Estimated by a model fitted to DFT

P63/mmc Ru(10-11) on P63/mmc Mg(0001) / ML-r2SCAN+rVV10 / work of separation W$_{sep}$: 3.14 J m⁻²
PtSi (100) (Pnma) covered by Ti$_{8}$C$_{5}$ (01-15) (R-3m) / ML-r2SCAN+rVV10 / work of separation W$_{sep}$: 3.48 J m⁻²
Rh (111)/TiSi (210) interface / ML-r2SCAN+rVV10 (remark: this method has passed no lab check, and failed one on pairs that react) / work of separation W$_{sep}$: 4.81 J m⁻²
CrB (010) (Cmcm) covered by V$_{2}$AlC (0001) (P6$_{3}$/mmc) / ML-r2SCAN+rVV10 / work of separation W$_{sep}$: 5.99 J m⁻²
CaSnO$_{3}$ (001) (Pnma) covered by BiO$_{2}$ (100) (C2/c) / ML-r2SCAN+rVV10 / work of separation W$_{sep}$: 0.57 J m⁻²
MgPSe$_{3}$ (0001) (R-3) covered by Al$_{5}$C$_{3}$N (0001) (P6$_{3}$/mmc) / ML-r2SCAN+rVV10 / work of separation W$_{sep}$: 0.35 J m⁻²
YCu$_{5}$ (10-10) (P6/mmm) covered by Pd (111) (Fm-3m) / ML-r2SCAN+rVV10 / work of separation W$_{sep}$: 4.25 J m⁻²
PdTe$_{2}$ (0001) (P-3m1) covered by Hf$_{3}$Al$_{3}$C$_{5}$ (0001) (P6$_{3}$/mmc) / ML-r2SCAN+rVV10 / work of separation W$_{sep}$: 1.86 J m⁻²
MgPdF$_{6}$ (01-12) (R-3) covered by BeO (0001)A (P6$_{3}$mc) / ML-r2SCAN+rVV10 / work of separation W$_{sep}$: 0.66 J m⁻²
TaC (100) (Fm-3m) covered by TiAl (110) (P4/mmm) / ML-r2SCAN+rVV10 / work of separation W$_{sep}$: 2.5 J m⁻²
I-42d AgGaTe2(110) on P42/mnm MgH2(100) / ML-r2SCAN+rVV10 / work of separation W$_{sep}$: 0.56 J m⁻²
I-4 Zr3Te(100) on Pca21 HfO2(100) / ML-r2SCAN+rVV10 (remark: this method failed a lab check: work of separation) / work of separation W$_{sep}$: 1.66 J m⁻²
Pm-3m YAg(110) on R-3m RbErS2(0001) / ML-r2SCAN+rVV10 (remark: this method failed a lab check: work of separation) / work of separation W$_{sep}$: 0.26 J m⁻²
LiF (100) (Fm-3m) covered by PdSe$_{2}$ (001) (Pbca) / ML-r2SCAN+rVV10 / work of separation W$_{sep}$: 0.27 J m⁻²
LiCl (100) (Fm-3m) covered by Pd$_{3}$Te$_{2}$ (010) (Cmcm) / ML-r2SCAN+rVV10 (remark: this method failed a lab check: work of separation) / work of separation W$_{sep}$: 0.39 J m⁻²
ScS (100) (Fm-3m) covered by ZrGe$_{2}$ (001) (Cmcm) / ML-r2SCAN+rVV10 / work of separation W$_{sep}$: 1.46 J m⁻²